Rough figures, taken from calculations and perturbed at random

crystal	space group	case	method	remark	result
hexagonal lanthanum oxide	P-3m1	hydrogen–yttrium defect pair (H_i–Y_La)	approximate HSE06 hybrid DFT	-	binding energy (positive if they attract) (Fermi level at the host's own trapped hole's level) 0.53 eV
HfO2	Pca21	La on Hf's site next to Y on Hf's site	approximate HSE06 hybrid DFT	the host may rearrange around La_Hf–Y_Hf(+1); the host may rearrange around La_Hf(+1)	binding energy (positive if they attract) (La_Hf(+1) + Y_Hf(0) → La_Hf–Y_Hf(+1)) 0.64 eV
wurtzite gallium nitride	P63mc	vacancy–silicon defect pair (V_N–Si_Ga)	approximate HSE06 hybrid DFT	Si_Ga–v_N(+4) may not be converged	binding energy (positive if they attract) (Si_Ga(+1) + v_N(+3) → Si_Ga–v_N(+4)) -1.79 eV
zinc blende indium phosphide	-	selenium–phosphorus defect pair (Se_P–P_In)	approximate HSE06 hybrid DFT	-	binding energy (positive if they attract) (P_In(+1) + Se_P(+1) → P_In–Se_P(+2)) -0.27 eV
beta-gallium oxide	-	fluorine–carbon defect pair (F_O–C_O)	approximate HSE06 hybrid DFT	-	binding energy (positive if they attract) (C_O(-2) + F_O(+1) → C_O–F_O(-1)) 2.01 eV
cuprite cuprous oxide	-	nitrogen–nitrogen defect pair (N_O–N_O)	approximate HSE06 hybrid DFT	-	binding energy (positive if they attract) (between neutral defects) -0.1 eV
IGZO (InGaZnO4)	P2/m	vacancy–nitrogen defect pair (V_O–N_O), chemically ordered alloy	approximate HSE06 hybrid DFT	the host may rearrange around N_O–v_O(+7); N_O–v_O(+7) may not be converged; N_O(+5) may not be converged	binding energy (positive if they attract) (N_O(+5) + v_O(+2) → N_O–v_O(+7)) -1.6 eV
diamond-cubic germanium	-	tin–gallium defect pair (Sn_Ge–Ga_Ge)	approximate HSE06 hybrid DFT	-	binding energy (positive if they attract) (Ga_Ge(-1) + Sn_Ge(0) → Ga_Ge–Sn_Ge(-1)) -0.1 eV
zinc blende SiGe	F-43m	tin–gallium defect pair (Sn_Ge–Ga_Si), chemically ordered alloy	approximate HSE06 hybrid DFT	Sn_Ge(0) can rearrange into a lower defect	binding energy (positive if they attract) (Fermi level at the valence band's top) 0.03 eV
cubic indium oxide	-	fluorine–zinc defect pair (F_i–Zn_In)	approximate HSE06 hybrid DFT	Zn_In–F_i can rearrange into a lower defect; F_i can rearrange into a lower defect	binding energy (positive if they attract) (Fermi level at mid-gap) 0.44 eV
monoclinic zirconia	P21/c	nitrogen–germanium defect pair (N_O–Ge_Zr)	approximate HSE06 hybrid DFT	-	binding energy (positive if they attract) (between neutral defects) 0.81 eV
rutile SnO2	P42/mnm	Ga on Sn's site next to a vacancy of O	approximate HSE06 hybrid DFT	-	binding energy (positive if they attract) (Ga_Sn(0) + v_O(+2) → Ga_Sn–v_O(+2)) 0.95 eV
4H-silicon carbide	P63mc	oxygen–carbon defect pair (O_i–C_i)	approximate HSE06 hybrid DFT	-	binding energy (positive if they attract) (Fermi level at the conduction band's bottom) 0.97 eV
wurtzite AlN	P63mc	Li on Al's site next to Sc on Al's site	approximate HSE06 hybrid DFT	-	binding energy (positive if they attract) (between neutral defects) 0.28 eV
c-boron nitride	-	carbon–beryllium defect pair (C_N–Be_B)	approximate HSE06 hybrid DFT	-	binding energy (positive if they attract) (Be_B(-1) + C_N(0) → Be_B–C_N(-1)) 0.07 eV
alpha-Al2O3	R-3c	C on O's site next to Si on Al's site	approximate HSE06 hybrid DFT	the host may rearrange around C_O–Si_Al(+7); C_O–Si_Al(+7) may not be converged; C_O(+6) may not be converged	binding energy (positive if they attract) (C_O(+6) + Si_Al(+1) → C_O–Si_Al(+7)) -2.25 eV
zinc-blende GaAs	F-43m	Zn on Ga's site next to a vacancy of Ga	approximate HSE06 hybrid DFT	Zn_Ga–v_Ga(0) can rearrange into a lower defect; the host may rearrange around Zn_Ga–v_Ga(0); Zn_Ga–v_Ga can rearrange into a lower defect; v_Ga can rearrange into a lower defect	binding energy (positive if they attract) (between neutral defects) 0.6 eV
cubic Y2O3	Ia-3	Ge on Y's site next to a vacancy of Y	approximate HSE06 hybrid DFT	-	binding energy (positive if they attract) (Ge_Y(+1) + v_Y(-3) → Ge_Y–v_Y(-2)) 1.7 eV
zinc-blende GaP	F-43m	Zn on Ga's site next to a vacancy of Ga	approximate HSE06 hybrid DFT	the host may rearrange around Zn_Ga–v_Ga(-2); Zn_Ga–v_Ga can rearrange into a lower defect; v_Ga can rearrange into a lower defect	binding energy (positive if they attract) (Zn_Ga(-1) + v_Ga(-1) → Zn_Ga–v_Ga(-2)) -0.24 eV
diamond cubic Si	Fd-3m	Al on Si's site next to Zn on Si's site	approximate HSE06 hybrid DFT	-	binding energy (positive if they attract) (Al_Si(-1) + Zn_Si(0) → Al_Si–Zn_Si(-1)) 0.75 eV
α-quartz silica	-	hydrogen–vacancy defect pair (H_i–V_Si)	approximate HSE06 hybrid DFT	-	binding energy (positive if they attract) (between neutral defects) 5.34 eV
2H-tungsten disulfide	-	vacancy–carbon defect pair (V_W–C_S)	approximate HSE06 hybrid DFT	-	binding energy (positive if they attract) (between neutral defects) 1.7 eV
rutile (titanium dioxide)	-	niobium–magnesium defect pair (Nb_Ti–Mg_Ti)	approximate HSE06 hybrid DFT	sensitive to the host's soft mode	binding energy (positive if they attract) (between neutral defects) 2.79 eV
HZO (HfZrO4)	Pc	strontium–aluminum defect pair (Sr_Hf–Al_Hf), chemically ordered alloy	approximate HSE06 hybrid DFT	-	binding energy (positive if they attract) (Fermi level at mid-gap) 0.33 eV